Machine-learning estimates, not calculations

ferroelectric orthorhombic HfO2, nearest-neighbor Na_i–S_O pair
functional: ML-predicted DFT-HSE06
remark: shallow levels aren't counted
(5+/3+) CTL above the VBM: 1.27 eV